Estimates, from a fitted model

# ML-estimated band gap [eV]; ML-estimated ΔH_f [eV/atom]; ML-estimated Debye characteristic temperature [K]; ML-estimated volume modulus [GPa]; ML-estimated rigidity modulus [gigapascals]
CaTaNS2 (#62) is 1.48 -1.57 339 93 54
Zn2P1.8As0.2H2CO7 is 5.53 -1.82 366 48.1 21.9
NbFe2Pb3F17 is 3.40 -2.64 249 40.0 19.2
MnBeB2O6 is 2.53 -2.46 778 153 100
K3LaI6 is 3.91 -1.69 116 11.2 5.3
Cd0.91Hg0.09Se is 1.37 -0.68 178 52 15.7
Na6Mg3Zn2Sn6S20 is 2.79 -0.97 230 27.6 12.7
Pd(BrO3)2 is 1.83 -0.12 205 19.6 12.3
H4PbBr3N is 3.32 -0.64 157 16.1 7.6
Li3Tb2SbAs2 is 0.75 -1.13 305 54 39.8
Cs0.01Li4.99GaSe4 is 3.17 -1.28 289 35.9 19.2
Mg2Ni2H7 is 1.74 -0.19 584 74 47.0
Cs4YAs3O7 is 3.75 -2.05 210 33.3 16.4
Cs0.1K0.9Cl is 8.25 -2.27 213 17.7 8.8
Sm3B(SeO)3 is 2.00 -2.73 260 75 32.7
Zr0.51Ti0.49S3 is 1.39 -1.45 317 46.7 26.9
LaNdNiO4.15 is 3.52 -3.01 399 135 70
Li2Al4O7 is 7.74 -3.22 837 144 96
Co2S2(TeS3) is 1.06 -0.39 367 76 52
TmTaPr6Os6O25 is 0.44 -2.51 387 158 65
RuSe0.0975S1.8525 is 1.35 -0.69 529 185 126
SMn0.89Fe0.11 (#225) is 2.07 -0.94 336 65 32.8
Ga1.9336Gd0.0664O3 is 5.07 -2.31 549 187 80
CaRuF5 is 2.54 -2.81 311 39.1 21.6